About these data: all values are estimated by a machine-learned model of the named method and are neither calculated nor measured. Some random noise has been added.

The entry for a complex of a Bi substitutional and a Sb substitutional in Si records the ML-DFT-HSE06 E_bind (isolated defects minus complex) for neutral defects as 0.6 eV.
In the ML-DFT-HSE06 description of a substitutional cobalt impurity at the silicon site neighboring an interstitial oxygen atom in zinc blende SiGe (alloy in an ordered configuration), the E_bind (neutral defects, positive = bound) is 0.03 eV.
As for a vacancy with three P and one Se on neighbouring lattice sites in diamond-cubic Ge (Fd3̄m), the total binding energy (fully separated minus clustered, neutral charge states throughout) with ML-DFT-HSE06 comes out at about 6.5 eV.
What does ML-DFT-HSE06 give for the stepwise interstitial binding energy of a single Fe interstitial added to a monovacancy with two Al substituted in its first shell in Si (remark: all defects neutral)? about 2.4 eV.
The predicted E_b (neutral pair from neutral constituents, positive = bound) for an oxygen–lanthanum defect pair (O_i–La_Ge) in α-germanium, using ML-DFT-HSE06, is about 1.5 eV.
For a system consisting of a Ta–vacancy defect pair (Ta<sub>i</sub>–V<sub>Si</sub>) in zinc-blende SiGe (F-43m, No. 216, an ordered alloy), the ML-DFT-HSE06 binding energy of the complex (neutral pair from neutral constituents, > 0 is attractive) is 2.3 eV.
Property: sequential binding energy (energy with which the preformed neutral cluster holds one further neutral interstitial); system: the vacancy-centred Mg2V cluster in diamond-cubic Ge with O at an interstitial site attached; ML-DFT-HSE06 value: 3.1 eV.
Density functional theory with ML-DFT-HSE06 puts the binding energy Eb (neutral pair from neutral constituents, energy released on pairing) for the Liᵢ–B_Ge complex in Ge at 1.39 eV.
Property: pairing energy for neutral pair from neutral constituents (positive if bound); system: Be on Ge's site next to Pt on Si's site in zinc-blende SiGe (F-43m, an ordered alloy); ML-DFT-HSE06 value: 0.46 eV.
ML-DFT-HSE06 predicts the binding energy (positive if they attract) (between neutral defects) for Ag on Si's site next to Bi on Si's site in diamond cubic Si (Fd-3m) to be 1.2 eV.
For a system consisting of a cluster of two Sb and two In substituted next to a vacancy in Ge, the ML-DFT-HSE06 total binding energy (neutral cluster relative to all its separate neutral parts, positive if bound) is 5.1 eV.
Result for a vacancy decorated with four Ge on adjacent substitutional sites in Si-I after capturing interstitial Pt (remark: all defects neutral), ML-DFT-HSE06 level, incremental interstitial binding energy: about 3.7 eV.
What does ML-DFT-HSE06 give for the binding energy of the added interstitial of the vacancy-centred Mg4V cluster in diamond-cubic Ge (Fd-3m) after capturing one Mo atom in an interstitial position (remark: all defects neutral)? 1.8 eV.
The table lists the ML-DFT-HSE06 binding energy of the complex (neutral defects, positive = bound) for a vacancy of Si next to Sc on Ge's site in zinc-blende SiGe (F-43m, an ordered alloy) as about 2.7 eV.
With the ML-DFT-HSE06 functional, the pairing energy for neutral defects (energy cost of separating the pair) for P on Si's site next to interstitial Li in zinc-blende SiGe (F-43m, an ordered alloy) works out to about 0.58 eV.
In this work, the binding energy (positive if they attract) (between neutral defects) for the fluorine-scandium pair (F$_\text{Si}$–Sc$_\text{Si}$) in diamond cubic Si at the ML-DFT-HSE06 level is 3.3 eV.
What does ML-DFT-HSE06 give for the binding energy (positive if they attract) (between neutral defects) of the (W_Si–Zr_Si) defect complex in Si-I? 2.46 eV.
